A machine-learned model estimated all of the following values to approximate the stated functional; they are not calculations or measurements. Some random noise has been added.

For reference, the surrogate r2SCAN+rVV10 work of adhesion (energy per area to part the interface into relaxed surfaces, leaving the impurity where the energy is lower) for ZrSiO4(101) coated with Sn(100), with S at an areal density of 7.9 nm^-2 at the boundary (remark: this method failed a lab check: a work of adhesion's change between two substrates) is about 1.1 J/m².
Within the surrogate r2SCAN+rVV10 approximation, the relaxed work of separation (cost per unit area of detaching the film, with the impurity on the more favourable face) for the Au(001)/TiSi(110) stack with B at a coverage of 0.62 ML between the layers (remark: this method has passed no lab check, and failed one on pairs that react) takes the value 2.12 J/m².
Surrogate r²SCAN puts the relaxed work of separation for Au(111)/LaGaO3(010) with a sheet density of 3.3e14 N atoms per cm² between film and substrate (remark: not checked against measurements) at 1.1 J/m².
For an overlayer of V(110) on rutile-structured TiO2(100) with 3.7 Zr atoms per square nanometre at the buried interface (remark: not checked against measurements), the relaxed separation work expected from surrogate r²SCAN is 3.0 J/m².
The surrogate r2SCAN+rVV10 functional places the film-substrate work of separation (including relaxation, with the impurity remaining on the surface where it is more stable) for the Bi(0001)-on-Ti2N(111) interface carrying 2.3 atoms of B per square nanometre (remark: this method has passed no lab check, and failed one on pairs that react) at about 1.2 J/m².
According to surrogate r2SCAN+rVV10, the relaxed film-substrate work of separation for an overlayer of Bi(0001) on Ta2Si(101) with F at an areal density of 7.4 nm^-2 at the buried interface (remark: this method has passed no lab check, and failed one on pairs that react) equals about 0.4 J/m².
The value we adopt for the surrogate r2SCAN+rVV10 relaxed separation energy per unit area of an overlayer of Sn(100) on ε-TaN-structured TaN(10-11) with an amount of C equivalent to 3/4 ML at the buried interface (remark: this method has passed no lab check, and failed one on pairs that react) is 0.4 J/m².
